Crystal	Space group	Case	Method	Remark	Result
monoclinic MgTi2O6·2H2O	No. 12	-	ML-HSE06	-	estimated band gap 4.84 eV
tetragonal Sc20Co7AgBi4	No. 140	-	ML-HSE06	-	estimated band gap 0.00 eV
rhombohedral Sc2CSb	No. 166	-	ML-r²SCAN	-	compression modulus 104 GPa
(2 1 1) cubic Lu2Si2O7 surface	No. 227	-	ML-r²SCAN+rVV10	-	VBM depth below vacuum 5.92 eV
amorphous SiO2/HfO2 with an oxide layer of 75% Sm and 25% Ti	-	-	ML-r²SCAN	a learned potential made the glass; this method failed a lab check; the HfO2 is largely crystalline	ΔVT -0.363 V
amorphous Te0.72Si0.24Zr0.04O2	-	-	ML-r²SCAN	a learned potential made the glass	DC dielectric constant 16.0
triclinic Pb3InF9·H2O	No. 2	-	ML-r²SCAN+U	-	hole effective mass mh* 7.0 m₀
orthorhombic CsPuCd3Se2S3	No. 63	-	ML-HSE06	-	estimated band gap 2.29 eV
iron(110)/tantalum pentoxide (100) stack	-	-	ML-r²SCAN+rVV10 with HSE06 band edges	-	φBn 1.04 eV
rhombohedral BaGa2Sb2O7	No. 155	-	ML-r²SCAN	-	r2SCAN electronic dielectric constant 3.39
(20-21) trigonal CaCd2As2 surface	No. 164	-	ML-r²SCAN	-	surface energy γ 0.60 J m⁻²
rhombohedral Sb	No. 166	Ni at infinite dilution	ML-r²SCAN+rVV10	-	solution energy E_sol (elemental solute reference) 0.98 eV
amorphous Si0.42Ba0.28B0.22Al0.08O1.57	-	-	ML-r²SCAN+rVV10	a learned potential made the glass	Young's modulus of elasticity 49.2 GPa
bilayer InOBr	-	-	ML-r²SCAN+rVV10	this method failed a lab check	work of adhesion 0.214 J m⁻²
rhombohedral Mg3NiCl8	No. 166	-	ML-r²SCAN+U	-	compression modulus 18.2 GPa
InxGa1−xAs (x = 0.4375)/gallium antimonide interface (substrate: InP(001))	-	-	ML-HSE06 + SOC	this method failed a lab check	valence band offset (In0.4375Ga0.5625As relative to GaSb) -0.80 eV
I41/amd YPO4(100) on I41/amd LuVO4(100)	-	-	ML-r²SCAN+rVV10	this method failed a lab check	interfacial work of separation 1.84 J m⁻²
monoclinic Cs11Sb3O13	No. 6	-	ML-r²SCAN	-	modulus of rigidity 9.3 GPa
cubic cadmium selenide (110)/copper cadmium tin sulfide (001) interface	-	-	ML-r²SCAN+rVV10	this method failed a lab check	interfacial work of separation 0.40 J m⁻²
amorphous As18Ge10S51Sb21	-	-	an ML model of a learned potential	-	specific mass 3.70 g/cm³
orthorhombic YTaO4	No. 33	temperature: 300	ML-r²SCAN	-	direction-averaged phonon thermal conductivity of the isotopically pure crystal at 300 K from the Boltzmann transport equation with r2SCAN 4.8 W/m-K
tetragonal SrCu2ZnAl	No. 119	-	ML-r²SCAN	-	plasma frequency 5.91 eV
PdSn4/zinc sulfide (001) contact	-	-	ML-r²SCAN	-	energy per unit interface area 0.71 J m⁻²
rhombohedral Sn2O3	No. 148	Cl substituting for O (Cl_O), at the chemical potential limit most favorable to the defect	ML-r²SCAN+rVV10 with HSE06 band edges	further charges may be stable	formation energy with the Fermi level at midgap 1.56 eV
body-centered tetragonal In	-	Mn at infinite dilution	ML-r²SCAN	-	solution energy E_sol (elemental solute reference) 0.41 eV
orthorhombic Na2(OH)I	No. 29	-	ML-HSE06	-	electronic dielectric constant 2.66
orthorhombic Tm2GaSi3	No. 44	-	ML-r²SCAN, quasi-harmonic to first order	-	r²SCAN orientation-averaged coefficient of linear thermal expansion at 300 K 12.9 ppm/K
Ru3Cr/a-ZrO2 stack, with 4.5 interfacial O atoms per nm²	-	-	ML-r²SCAN	a learned potential made the glass; this method failed a lab check	metal gate effective work function 4.66 eV
Al6Fe4Cu9IrAu18	R3	-	ML-r²SCAN	-	plasma frequency 3.58 eV
Cr3Zr/a-ZrO2 stack	-	-	ML-r²SCAN	a learned potential made the glass; this method failed a lab check	metal gate effective work function 3.82 eV
Rb6BiTaO8	P2	(011) surface	ML-r²SCAN	-	surface energy γ 0.36 J m⁻²
Zr4SnSbN2	P-6m2	-	ML-r²SCAN	-	plasma frequency 4.66 eV